Output of a DFT surrogate for materials that may not exist (not first-principles results):

* V2ZnNiBi4O12 (C2): ML-r2SCAN+U ΔE to next VB (same spin) 0.149 eV
* KSr2Cr2F11 (Pm): ML-r2SCAN+U ΔE to next VB (same spin) 0.002 eV
* NiBrCl (P3m1): ML-r2SCAN+U+rVV10 ΔE to next VB (same spin) 0.003 eV
* KBa3IrO6 (C2/m): ML-r2SCAN ΔE to next VB (same spin) 0.039 eV
* RbCrTe2 (R3m): ML-r2SCAN+rVV10 ΔE to next VB (same spin) 0.003 eV
* NaSrCrF6 (P-31c): ML-r2SCAN+U ΔE to next VB (same spin) 0.000 eV
* BaZn7Ni3Te4O24 (P-4): ML-r2SCAN ΔE to next VB (same spin) 0.027 eV
* CaCoF5 (Immm): ML-r2SCAN+U ΔE to next VB (same spin) 0.099 eV
* GeMnSc2O6 (P21/c): ML-r2SCAN+U ΔE to next VB (same spin) 0.016 eV
* Co2PaAmO8 (I-4m2): ML-r2SCAN+U ΔE to next VB (same spin) 0.086 eV
* Na3Mn2Cr3F16 (Pmna): ML-r2SCAN+U ΔE to next VB (same spin) 0.004 eV
* Ca3CoBO6 (P-1): ML-r2SCAN+U ΔE to next VB (same spin) 0.017 eV
* Cu3(SO3)2Br2 (P-1): ML-r2SCAN ΔE to next VB (same spin) 0.019 eV
* ZnNiP2O7 (P21/c): ML-r2SCAN+U ΔE to next VB (same spin) 0.002 eV
* NaLiUCl6 (P-31c): ML-r2SCAN+rVV10 ΔE to next VB (same spin) 0.000 eV
* CuNiSbS4 (Imma): ML-r2SCAN ΔE to next VB (same spin) 0.010 eV
* Sm2Hg(CrO4)2(TeO3)2 (P-1): ML-r2SCAN+U ΔE to next VB (same spin) 0.027 eV
* MnSb3O9 (C2/c): ML-r2SCAN+U ΔE to next VB (same spin) 0.039 eV
* K3Ca2NpO6 (C2/m): ML-r2SCAN ΔE to next VB (same spin) 0.612 eV
* CdMn2Fe2(PO4)4 (P1): ML-r2SCAN+U ΔE to next VB (same spin) 0.197 eV
* NiHfTeO6 (P-31c): ML-r2SCAN+U ΔE to next VB (same spin) 0.002 eV
* KCo(SeO4)2 (P-1): ML-r2SCAN+U ΔE to next VB (same spin) 0.038 eV
* CoTiF6 (Fm-3m): ML-r2SCAN+U ΔE to next VB (same spin) 0.001 eV
* K3La3RuO8 (R-3m): ML-r2SCAN ΔE to next VB (same spin) 0.614 eV